Predictions of a model fitted to DFT (not first-principles results)

[ML-HSE06] AuGeAs in C2, Pb on As's site (remark: further charges may be stable): E(+1/0) - E_VBM = 0.05 eV